Machine-learning estimates, not calculations

Task: estimate the ML-r2SCAN+rVV10 result for Nb5Se4 (100)/Mo5Si3 (100).
Answer: work of separation 1.78 J m-2

Task: estimate the ML-r2SCAN+rVV10 result for Pt3Sn (111) in contact with TiSi (001) (remark: this method has passed no lab check, and failed one on pairs that react).
Answer: work of separation 3.54 J m-2

Q: What does ML-r2SCAN+rVV10 give for Fd-3m YPt2(100) on Fd-3m La2Sn2O7(100) (remark: this method failed a lab check: work of separation)?
A: The work of separation is 4.6 J m-2.

Q: What does ML-r2SCAN+rVV10 give for MgPd (110)/Ni3P (101)?
A: The work of separation is 2.68 J m-2.